Machine-learning estimates, not calculations

baddeleyite-type HfO₂, oxygen–barium complex (Oᵢ–Ba_Hf) by ML-estimated HSE06 hybrid DFT → binding energy (positive if they attract) (Ba_Hf(0) + O_i(+1) → Ba_Hf–O_i(+1)) 1.53 eV
α-quartz SiO₂, V_O-mediated Se_O diffusion, charge state 0 by surrogate r2SCAN meta-GGA → migration barrier 4.97 eV
monoclinic ZrO₂, silicon–hafnium complex (Si_O–Hf_Zr) by estimated HSE06 hybrid DFT (remark: shallow levels aren't counted) → transition level above valence band (-1/-2) 3.31 eV
InP, vacancy–arsenic complex (V_In–As_P) by estimated HSE06 hybrid DFT → binding energy (positive if they attract) (As_P(0) + v_In(0) → As_P–v_In(0)) 0.6 eV